Machine-learning estimates for possibly hypothetical materials (not calculations).

When a lithium(110)/lithium(100) junction is calculated with ML-r2SCAN+rVV10, the Φ(film) − Φ(substrate) is 0.16 eV.
When an Ag3Sn(100)/titanium monoboride (101) junction is calculated with ML-r2SCAN+rVV10, the Φ(film) − Φ(substrate) is 0.77 eV.
We ran ML-r2SCAN+rVV10 on a tungsten carbide (10-10)/niobium monoxide (100) junction and found that its Φ(film) − Φ(substrate) is 2.16 eV.
We ran ML-r2SCAN+rVV10 on a lanthanum monosulfide (100)/Pd3Sn(100) junction and found that its Φ(film) − Φ(substrate) is -2.95 eV.
We ran ML-r2SCAN+rVV10 on a Ta5B6(010)/iridium oxide (110) junction and found that its Φ(film) − Φ(substrate) is -0.76 eV.
We ran ML-r2SCAN+rVV10 on a ditungsten boride (211)/Zr9S2(101) junction and found that its Φ(film) − Φ(substrate) is 1.42 eV.
We ran ML-r2SCAN+rVV10 on R-3m Y2C(0001) on Fm-3m Co2FeAl(100) and found that its Φ(film) − Φ(substrate) is -0.27 eV.
When a Pt3Si(11-1)/niobium disilicide (10-10) junction, lattice match 2 is calculated with ML-r2SCAN+rVV10, the Φ(film) − Φ(substrate) is 1.59 eV.
We ran ML-r2SCAN+rVV10 on Fm-3m Pt(100) on Fd-3m Bi2Ru2O7(111) and found that its Φ(film) − Φ(substrate) is 1.52 eV.
When a Ti3O(10-11)/AlB2-type yttrium disilicide (10-10) junction is calculated with ML-r2SCAN+rVV10, the Φ(film) − Φ(substrate) is -1.19 eV.
When a Ti5Si4(001)/titanium disilicide (010) [Cmcm] junction is calculated with ML-r2SCAN+rVV10, the Φ(film) − Φ(substrate) is -0.91 eV.
We ran ML-r2SCAN+rVV10 on a Cu3Al(100)/tungsten diphosphide (010) junction and found that its Φ(film) − Φ(substrate) is -0.08 eV.
When a NbPd3(001)/Hf5Te4(110) junction is calculated with ML-r2SCAN+rVV10, the Φ(film) − Φ(substrate) is 1.30 eV.
We ran ML-r2SCAN+rVV10 on Fddd TiGe2(111) on P6/mmm TaB2(0001), fit 3 and found that its Φ(film) − Φ(substrate) is -0.40 eV.
We ran ML-r2SCAN+rVV10 on a tungsten mononitride (10-12)/SRO(010) junction and found that its Φ(film) − Φ(substrate) is -0.37 eV.
We ran ML-r2SCAN+rVV10 on a zirconium silicon selenide (001)/tungsten carbide (10-10) junction, lattice match 3 and found that its Φ(film) − Φ(substrate) is -0.54 eV.
When a Hf5Te4(110)/TaRu(110) junction is calculated with ML-r2SCAN+rVV10, the Φ(film) − Φ(substrate) is -1.17 eV.
We ran ML-r2SCAN+rVV10 on a Nb3Te4(10-10)/copper dialuminide (110) junction and found that its Φ(film) − Φ(substrate) is -0.88 eV.
We ran ML-r2SCAN+rVV10 on a Ta5N6(0001)/copper(110) junction, lattice match 2 and found that its Φ(film) − Φ(substrate) is -0.70 eV.
We ran ML-r2SCAN+rVV10 on a BaMoO3(111)/niobium diarsenide (10-1) junction and found that its Φ(film) − Φ(substrate) is -1.15 eV.
When a NbIr(100)/titanium(0001) junction is calculated with ML-r2SCAN+rVV10, the Φ(film) − Φ(substrate) is -0.19 eV.
When a 1T'-MoTe2(001)/PtCoO2(0001) junction, lattice match 2 is calculated with ML-r2SCAN+rVV10, the Φ(film) − Φ(substrate) is -0.43 eV.
When P63/mmc Ta2AlC(0001) on Cmcm CrB(021) is calculated with ML-r2SCAN+rVV10, the Φ(film) − Φ(substrate) is -0.08 eV.
When R-3m Ti8C5(01-12) on P4/mmm FePd(001) is calculated with ML-r2SCAN+rVV10, the Φ(film) − Φ(substrate) is -0.58 eV.
When a titanium carbide (100)/BaNb4O6(100) junction is calculated with ML-r2SCAN+rVV10, the Φ(film) − Φ(substrate) is 1.15 eV.
We ran ML-r2SCAN+rVV10 on a tantalum carbide (100)/PrMg2(100) junction and found that its Φ(film) − Φ(substrate) is 0.43 eV.
We ran ML-r2SCAN+rVV10 on a gold(111)/nickel subsulfide (10-11) junction and found that its Φ(film) − Φ(substrate) is 0.56 eV.
When a niobium carbide (100)/CoPt(101) junction is calculated with ML-r2SCAN+rVV10, the Φ(film) − Φ(substrate) is -1.43 eV.
We ran ML-r2SCAN+rVV10 on a tungsten monoboride (001)/tungsten disilicide (001) junction, lattice match 2 and found that its Φ(film) − Φ(substrate) is 0.08 eV.
When I4/mmm TiGa3(001) on I4/mcm CuAl2(110) is calculated with ML-r2SCAN+rVV10, the Φ(film) − Φ(substrate) is -0.20 eV.
When a ScRh3(111)/yttrium difluoride (111) [Fm-3m] junction is calculated with ML-r2SCAN+rVV10, the Φ(film) − Φ(substrate) is 1.28 eV.
We ran ML-r2SCAN+rVV10 on a silver(111)/TmMg(100) junction and found that its Φ(film) − Φ(substrate) is 1.37 eV.